Properties predicted by machine learning for real and hypothetical materials (not calculations).

compound; symmetry; theory; result
PtK3Br7; Cm; ML-r2SCAN+rVV10; mean atomic volume 31.6 Å³/atom
La5As3S; P63/mcm; ML-r2SCAN meta-GGA; vib. free energy (298 K) -45 meV per atom